Estimates for ideal, clean interfaces

{"compound": "tetragonal CuAlS2(101) on a cubic La2O3(110) substrate", "method": "surrogate r2SCAN+rVV10", "work of separation [J/m2]": 1.5}
{"compound": "hexagonal YB2(11-20) on a tetragonal CuAlS2(101) substrate", "method": "surrogate r2SCAN+rVV10", "remark": "this method failed a lab check: work of separation", "work of separation [J/m2]": 1.95}
{"compound": "cubic Nb3Pt(110) on a cubic TiNiSn(110) substrate", "method": "surrogate r2SCAN+rVV10", "remark": "this method failed a lab check: work of separation", "work of separation [J/m2]": 3.84}
{"compound": "orthorhombic Y4C5(010) on an anti-ThCr2Si2-type La2BiO2(101) substrate", "method": "surrogate r2SCAN+rVV10", "work of separation [J/m2]": 1.6}
{"compound": "orthorhombic Ca2SnO4(010) on a tetragonal Dy2O2Te(101) substrate", "method": "surrogate r2SCAN+rVV10", "work of separation [J/m2]": 1.43}
{"compound": "hexagonal WN(0001) on a face-centered cubic Pt(100) substrate", "method": "surrogate r2SCAN+rVV10", "work of separation [J/m2]": 6.33}
{"compound": "I4/m Zr5Te4(110) on R-3m Bi4Se3(0001)", "method": "surrogate r2SCAN+rVV10", "work of separation [J/m2]": 0.69}
{"compound": "cubic Ir(111) on a cubic Ca(111) substrate", "method": "surrogate r2SCAN+rVV10", "work of separation [J/m2]": 3.43}
{"compound": "Ce(001) on HfN(001) (rock salt structure)", "method": "surrogate r2SCAN+rVV10", "remark": "this method has passed no lab check, and failed one on pairs that react", "work of separation [J/m2]": 2.4}
{"compound": "rhombohedral Ni3Se2(10-11) on a pyrite-type PdSb2(100) substrate", "method": "surrogate r2SCAN+rVV10", "work of separation [J/m2]": 0.87}
{"compound": "cubic NiAl(110) on a hexagonal PdTe(10-11) substrate", "method": "surrogate r2SCAN+rVV10", "work of separation [J/m2]": 1.99}
{"compound": "Ba(110) on Ca-ended CaZrO3(010) (orthorhombic perovskite structure)", "method": "surrogate r2SCAN+rVV10", "remark": "this method failed a lab check: a work of adhesion's change between two substrates", "work of separation [J/m2]": 0.75}